# Machine-learning estimates for possibly hypothetical materials (not calculations)

We ran ML-r²SCAN on amorphous S59Na15Zr14Al12 oxide (remark: a learned potential made the glass) and found that its static k value is 6.84. We ran ML-r²SCAN on amorphous SiO2–MgO–Al2O3 (89.8 mol% SiO2, 8.2 mol% MgO, 2 mol% Al2O3) (remark: a learned potential made the glass) and found that its static k value is 4.28. We ran ML-r²SCAN on amorphous Zr56Mo28Hf16 oxide (remark: a learned potential made the glass) and found that its static k value is 19.6. When amorphous Ge18Si4As6Se72 (at.%) is calculated with ML-r²SCAN (remark: a learned potential made the glass), the static k value is 7.8. We ran ML-r²SCAN on amorphous Zr64Fe36 oxide (remark: a learned potential made the glass) and found that its static k value is 21.5. When amorphous ZrO2–SnO2 (62 mol% ZrO2, 38 mol% SnO2) is calculated with ML-r²SCAN (remark: a learned potential made the glass), the static k value is 19.3. When amorphous Ge9Si19Te37Se35 is calculated with ML-r²SCAN (remark: a learned potential made the glass), the static k value is 10.7. We ran ML-r²SCAN on amorphous Ge82C18 (at.%, 2.297 g/cm3) (remark: a learned potential made the glass) and found that its static k value is 21.5. We ran ML-r²SCAN on amorphous Si60Zr29Fe11 oxynitride with 43% N (remark: a learned potential made the glass) and found that its static k value is 12.0. When amorphous ZrO2–TiO2–Ta2O5–PbO (45.1 mol% ZrO2, 34.1 mol% TiO2, 9.9 mol% Ta2O5, 11 mol% PbO) is calculated with ML-r²SCAN (remark: a learned potential made the glass), the static k value is 24.1. We ran ML-r²SCAN on amorphous Si64Pb36 oxide (remark: a learned potential made the glass) and found that its static k value is 9.0. When amorphous Zn55Hf38Y7 oxide is calculated with ML-r²SCAN (remark: a learned potential made the glass), the static k value is 16.7. We ran ML-r²SCAN on amorphous Hf63Ni22Y15 oxide (remark: a learned potential made the glass) and found that its static k value is 18.8. We ran ML-r²SCAN on amorphous Si53Al23Ti24 oxide (remark: a learned potential made the glass) and found that its static k value is 6.68. When amorphous In2O3–HfO2–SnO2 (43.9 mol% In2O3, 40.3 mol% HfO2, 15.8 mol% SnO2) is calculated with ML-r²SCAN (remark: a learned potential made the glass), the static k value is 17.0. We ran ML-r²SCAN on amorphous B52Al37Si11 oxynitride with 14% N (remark: a learned potential made the glass) and found that its static k value is 5.54.